Estimates for ideal, clean interfaces

Within estimated r2SCAN+rVV10, V5Si3(100) with a NbP(001) overlayer is found to have a work of interfacial separation of 5.85 J/m².
Within estimated r2SCAN+rVV10, AlP(110) with a SrCN2(01-12) overlayer is found to have a work of interfacial separation of 1.42 J/m².